Estimated by a model fitted to DFT

Calculations on orthorhombic ZrGeTe4(010)/cubic KCl(110) with ML-r2SCAN+rVV10 yield an interface separation energy of 0.18 J m-2.